Values estimated by a neural network for real and hypothetical materials:

LiSbTe3O12 (P2) by ML-r2SCAN → P-wave velocity V_P 5.43 km s⁻¹